ML-DFT (r2SCAN) gives Li7Pt10Mg [C2/m] a predicted band gap Eg of 0.00 eV.

ML-DFT (r2SCAN) gives Hf4CuSi4 on AlN(10-10) an interface energy per unit area of 2.00 J/m².

ML-DFT (r2SCAN) predicts that the (0001) face of Mo2SnMg4O12 [R-3] has an IP of 8.29 eV.

ML-r2SCAN with HSE06 band edges predicts that VRh3 on 3C-SiC(001) (remark: this method failed a lab check) has a Schottky barrier Φn of 0.75 eV.